ML-r2SCAN gives KZnBP2O8 [C2/c] (temperature: 300) a mean lattice thermal conductivity with one isotope of each element at 300 K by the Boltzmann equation in r2SCAN of 1.12 W/(m K).
ML-r2SCAN predicts that SrP₆N₁₂H₄ [No. 42] (temperature: 300) has a mean lattice thermal conductivity with one isotope of each element at 300 K by the Boltzmann equation in r2SCAN of 8.0 W/(m K).
ML-r2SCAN+rVV10 gives an indium(101) coating on WC-terminated ditungsten carbide (110) (remark: this method failed a lab check) a work of separation of 2.44 J/m².
ML-r2SCAN predicts that a HfRh/CdZnTe₂(110) Schottky contact has an interface energy of 0.45 J/m².
ML-r2SCAN+rVV10 with HSE06 band edges predicts that a scandium(0001) coating on α-silicon nitride-type silicon nitride (0001) has an electron barrier of 3.29 eV.
ML-r2SCAN+rVV10 with HSE06 band edges predicts that a β-W(110) contact on yttrium fluorosulfide (101̄0) (remark: this method failed a lab check) has an electron barrier of 0.68 eV.
ML-r2SCAN+rVV10 predicts that glassy zirconium aluminum tin yttrium oxide (Zr₀.₃₃Al₀.₂₈Sn₀.₂Y₀.₁₉O₁.₇₆₅) (remark: a learned potential made the glass) has a formation energy of -3.17 eV/atom.
ML-PBEsol gives TiHf₂N₂ [No. 71] a phonon-limited resistivity at 300 K of 22.5 μΩ cm.